# Output of a DFT surrogate for materials that may not exist

| compound | space group | system | theory | isotopically pure lattice thermal conductivity [W/(m K)] |
|---|---|---|---|---|
| CaZnSe2 | Pnma, orthorhombic | at 300 K | ML-r2SCAN | 1.17 |
| Rb2NaAlN2 | Ibam, orthorhombic | at 300 K | ML-r²SCAN+rVV10 | 5.0 |